# Surrogate-model predictions for possibly hypothetical materials

[ML-r2SCAN] Ga6IrY (space group P4/mmm): maximum Drude plasma frequency = 5.61 eV
[ML-r2SCAN] NiRh5Hf6 (space group Immm): maximum Drude plasma frequency = 5.46 eV
[ML-r2SCAN] ordered In0.5Ga0.5Au2Zn (space group R-3m): maximum Drude plasma frequency = 8.23 eV
[ML-r2SCAN] Ru2YGe2 (space group I4/mmm): maximum Drude plasma frequency = 5.37 eV
[ML-r2SCAN] Au4PtY5 (space group P4/mmm): maximum Drude plasma frequency = 5.47 eV
[ML-r2SCAN] Pt4Ni8Cu23Co2In6 (space group C2): maximum Drude plasma frequency = 4.41 eV
[ML-r²SCAN+rVV10] Bi2Ra3O (space group Cmcm): maximum Drude plasma frequency = 4.80 eV
[ML-r2SCAN] Co13Sn9 (space group C2/m): maximum Drude plasma frequency = 2.84 eV
[ML-r2SCAN] SnAl2Sc (space group I4/mmm): maximum Drude plasma frequency = 5.64 eV
[ML-r2SCAN] Cu2Al3La2 (space group C2/m): maximum Drude plasma frequency = 3.90 eV
[ML-r2SCAN] Mn2TaB4 (space group Immm): maximum Drude plasma frequency = 4.58 eV
[ML-r2SCAN] Ti5Sc2CaN8 (space group P4mm): maximum Drude plasma frequency = 4.65 eV